These calculated values have been blurred a little, so none is exact

Formula	Symmetry	System	Theory	Remark	(+1/0) defect level above the top of the valence band [eV]
polar orthorhombic HfO2	Pca2_1	Si-on-Hf substitution complexed with a Sc-on-Hf substitution	approximate HSE06 hybrid DFT	the host may rearrange around Sc_Hf–Si_Hf(+1)	0.28